Predictions of a model fitted to DFT (not simulated directly).

WSSe in bilayer form / ML-r2SCAN+rVV10 (remark: this method failed a lab check) / ideal work of separation: 0.353 J m-2
Li3La2Mg3Zr3Sb3O21 (P-1) / ML-r2SCAN+U / estimated bandgap energy: 4.43 eV
CdTe/HgCdTe (Hg fraction 0.375) heterojunction on MgTe(001) / ML-HSE06 + SOC (remark: this method failed a lab check) / CBM of Hg0.375Cd0.625Te relative to CdTe: -0.49 eV
Ca–Ti–Bi glass (62 at.% Ca, 23 at.% Ti and 15 at.% Bi) / ML-r2SCAN (remark: a learned potential made the glass; the modulus is about 15% above a fully relaxed glass's) / Young's modulus E: 25.4 GPa
AlAs/AlGaP (Al fraction 0.9375) heterojunction on GaAs0.34P0.66(110) / ML-HSE06 + SOC (remark: this method failed a lab check) / VBM of AlAs relative to Al0.9375Ga0.0625P: 0.65 eV
MgLa2Cu2Al4 intermetallic (C2/m) / ML-r2SCAN / bulk elastic modulus: 71 GPa
ordered Ba0.5Ca1.5Si (Pmc2_1) / ML-r2SCAN / electron band mass: 0.29 m_0
Co–Ta–B glass (41 at.% Co, 24 at.% Ta and 35 at.% B) / ML-r2SCAN (remark: a learned potential made the glass) / ΔE_form: -0.20 eV per atom